Approximate values: calculated results with some random noise added.

The short answer is that the approximate HSE06 hybrid DFT shift in band alignment of Si0.75Ge0.25 with respect to silicon for interstitial oxygen at the interface of Si0.75Ge0.25 grown on (110)-oriented silicon (1.19×10¹⁴ cm⁻²) (remark: the alloy is an ordered stand-in) is about 0.0 eV.
Applied to N replacing As at the interface between Al0.25Ga0.75As and the GaAs(001) substrate (1.56×10¹⁴ cm⁻²), approximate HSE06 hybrid DFT gives the change in the band discontinuities ΔE_v and ΔE_c (Al0.25Ga0.75As minus GaAs) as about 0.04 eV.
With approximate r2SCAN meta-GGA, the change in the band discontinuities ΔE_v and ΔE_c (In0.5Ga0.5As minus InP) for Sc replacing Ga or In at the interface of In0.5Ga0.5As grown on InP(001) (1.43×10¹⁴ cm⁻²) is about 0.0 eV.
For C replacing Ge or Si at the interface between Ge and the Si(001) substrate (0.84×10¹⁴ cm⁻²), we find the approximate r2SCAN meta-GGA band offset shift (Ge − Si) to be 0.0 eV.
The change in the band discontinuities ΔE_v and ΔE_c (In0.5Al0.5As minus InP) obtained with approximate r2SCAN meta-GGA for B in place of Al or In at the interface of In0.5Al0.5As on InP(001) (1.43×10¹⁴ per cm²) is 0.01 eV.
Property: shift in band alignment of Si0.5Ge0.5 with respect to germanium; system: Sn substituting for Ge or Si at the interface between Si0.5Ge0.5 and the Ge(001) substrate (0.78×10¹⁴ cm⁻²) (remark: the alloy is an ordered stand-in); approximate r2SCAN meta-GGA value: -0.01 eV.
If approximate HSE06 hybrid DFT is used for Sn in place of Ge or Si at the interface of Si0.5Ge0.5 on Ge(001) (1.55×10¹⁴ per cm²) (remark: the alloy is an ordered stand-in), the resulting shift in band alignment of Si0.5Ge0.5 with respect to germanium is 0.00 eV.
The approximate r2SCAN meta-GGA change in the band discontinuities ΔE_v and ΔE_c (In0.25Ga0.75As minus GaAs) for P replacing As at the interface between In0.25Ga0.75As and the GaAs(001) substrate (1.56×10¹⁴ cm⁻²) is 0.02 eV.
